Estimates for ideal, clean interfaces

* rhombohedral RbPrSe2(10-11) with a tetragonal LaOBr(001) overlayer: ML-r²SCAN+rVV10 work per unit area to separate the interface into two free surfaces 0.2 J/m²
* cubic NaCl(100) with a C15 YPt2(111) overlayer: ML-r²SCAN+rVV10 (remark: this method failed a lab check: work of separation) work per unit area to separate the interface into two free surfaces 0.58 J/m²
* cubic Mg3NF3(100) with an orthorhombic Sr2In2O5(100) overlayer: ML-r²SCAN+rVV10 work per unit area to separate the interface into two free surfaces 1.38 J/m²
* Pm-3m ScPt3(111) on Cmc21 Mg2PN3(100): ML-r²SCAN+rVV10 (remark: this method failed a lab check: work of separation) work per unit area to separate the interface into two free surfaces 1.61 J/m²